Surrogate-model predictions

monoclinic CuNbO3(110) covered by monoclinic Ni3Sn4(20-1)
functional: ML-predicted r2SCAN+rVV10
remark: this method failed a lab check: work of separation
work of separation W_sep: 0.78 J/m2

Fm-3m Cu(111) on R-3m LiRhO2(10-14)
functional: ML-predicted r2SCAN+rVV10
remark: this method failed a lab check: work of separation
work of separation W_sep: 1.94 J/m2

tetragonal BiOCl(001) covered by cubic PtP2(100)
functional: ML-predicted r2SCAN+rVV10
work of separation W_sep: 0.54 J/m2

B-terminated aluminium diboride-type AlB2(0001)/Re(0001) interface
functional: ML-predicted r2SCAN+rVV10
remark: this method has passed no lab check, and failed one on pairs that react
work of separation W_sep: 4.33 J/m2

cubic CdF2(111) covered by tetragonal CoPt(001)
functional: ML-predicted r2SCAN+rVV10
remark: this method failed a lab check: work of separation
work of separation W_sep: 1.12 J/m2

Pnma NaMgF3(010) on P4/nmm WO3(001)
functional: ML-predicted r2SCAN+rVV10
work of separation W_sep: 0.4 J/m2

P63/mmc MoS2(0001) on C2/c VS4(11-1)
functional: ML-predicted r2SCAN+rVV10
work of separation W_sep: 0.3 J/m2

Chevrel-phase Mo3Te4(10-11) covered by fcc Au(110)
functional: ML-predicted r2SCAN+rVV10
work of separation W_sep: 1.21 J/m2

cubic FeNi3(110) covered by B2 HoMg(110)
functional: ML-predicted r2SCAN+rVV10
work of separation W_sep: 3.49 J/m2

monoclinic TiS3(10-1) covered by orthorhombic Ag2SO4(011)
functional: ML-predicted r2SCAN+rVV10
work of separation W_sep: 0.63 J/m2

orthorhombic FeB(110) covered by hcp Er(10-10)
functional: ML-predicted r2SCAN+rVV10
work of separation W_sep: 3.52 J/m2

Fm-3m Ag(100) on Pm-3m KTaO3(110)
functional: ML-predicted r2SCAN+rVV10
remark: this method failed a lab check: work of separation
work of separation W_sep: 0.79 J/m2

cubic Cu3NbSe4(110) covered by orthorhombic BaSiN2(010)
functional: ML-predicted r2SCAN+rVV10
work of separation W_sep: 0.99 J/m2

cubic PbS(100) covered by tetragonal Y2Ge2O7(001)
functional: ML-predicted r2SCAN+rVV10
work of separation W_sep: 0.63 J/m2

fergusonite GdNbO4(010) covered by cubic GaAs(110)
functional: ML-predicted r2SCAN+rVV10
work of separation W_sep: 0.34 J/m2

monoclinic Ta2O5(110) covered by tetragonal GeO2(100)
functional: ML-predicted r2SCAN+rVV10
work of separation W_sep: 0.44 J/m2

SiO2(100) (rutile type)/Tl(0001) interface
functional: ML-predicted r2SCAN+rVV10
remark: this method failed a lab check: a work of adhesion's change between two substrates
work of separation W_sep: 0.45 J/m2

fcc Pd(100) covered by orthorhombic HfSi2(021)
functional: ML-predicted r2SCAN+rVV10
work of separation W_sep: 4.35 J/m2

hexagonal FeSn(20-21) covered by tetragonal Sn(110)
functional: ML-predicted r2SCAN+rVV10
work of separation W_sep: 1.79 J/m2

orthorhombic Sr2Sn(001) covered by orthorhombic YGe(010)
functional: ML-predicted r2SCAN+rVV10
remark: this method failed a lab check: work of separation
work of separation W_sep: 1.12 J/m2

tetragonal CuGaS2(101) covered by hexagonal PdTe(10-10)
functional: ML-predicted r2SCAN+rVV10
remark: this method failed a lab check: work of separation
work of separation W_sep: 0.62 J/m2

P6/mmm NbAu2(11-20) on Fm-3m CeO2(111)
functional: ML-predicted r2SCAN+rVV10
remark: this method failed a lab check: work of separation
work of separation W_sep: 2.03 J/m2

wurtzite CuI(10-10) covered by cubic Na2Se(111)
functional: ML-predicted r2SCAN+rVV10
work of separation W_sep: 0.37 J/m2

trigonal PtS2(0001) covered by MoSi2-type OsAl2(001)
functional: ML-predicted r2SCAN+rVV10
work of separation W_sep: 1.57 J/m2

orthorhombic Ti3B4(001) covered by α-Ga(111)
functional: ML-predicted r2SCAN+rVV10
work of separation W_sep: 3.03 J/m2

P6222 TaGe2(0001) on P-62m TaN(10-10)
functional: ML-predicted r2SCAN+rVV10
work of separation W_sep: 3.8 J/m2

trigonal CaMg2Bi2(0001) covered by tetragonal YSi2(001)
functional: ML-predicted r2SCAN+rVV10
remark: this method failed a lab check: work of separation
work of separation W_sep: 0.95 J/m2

cubic LuS(100) covered by hexagonal Ru(10-10)
functional: ML-predicted r2SCAN+rVV10
work of separation W_sep: 2.94 J/m2

orthorhombic CaTi2O4(001) covered by tetragonal MoO2(101)
functional: ML-predicted r2SCAN+rVV10
work of separation W_sep: 2.94 J/m2

trigonal SrMg2N2(0001) covered by cubic MnO(100)
functional: ML-predicted r2SCAN+rVV10
work of separation W_sep: 1.45 J/m2

tetragonal RbAlF4(001) covered by cubic Rb2PtCl6(100)
functional: ML-predicted r2SCAN+rVV10
work of separation W_sep: 0.19 J/m2

bcc Mo(100) covered by orthorhombic ZrPtGe(100)
functional: ML-predicted r2SCAN+rVV10
work of separation W_sep: 4.02 J/m2